crystal	space group	theory	predicted band gap [eV]
BaMnO2Br	Cmcm	ML-HSE06	4.35